Properties predicted by machine learning for known or invented materials (not first-principles results).

When amorphous Ge45Si15Te40 is calculated with ML-r2SCAN+rVV10 (remark: a learned potential made the glass), the elastic modulus (E) is 38.4 GPa.